# Values estimated by a neural network (not first-principles results)

| crystal | method | remark | valence band offset of InSbS₃ with respect to DyCl₃ [eV] |
|---|---|---|---|
| Pnma InSbS₃ (001)/Cmcm DyCl₃ (021) heterointerface | ML-r²SCAN+rVV10 with HSE06 band edges | 4f levels left out | 1.73 |